# Learned estimates of DFT results for known or invented materials (not first-principles results)

compound  method  remark  result
β-Al0.25In0.5Ga1.25O3/β-Al1.5Ga0.5O3 on β-Ga2O3(010)  an ML model of a dielectric-dependent hybrid + spin-orbit coupling  this method failed a lab check  electron barrier from the first layer into the second 1.77 eV
non-crystalline LaWAlSiOxNy (La:W:Al:Si = 57:21:11:11, O:N = 89:11)  ML-DFT-r2SCAN  a learned potential made the glass  static dielectric constant 18.6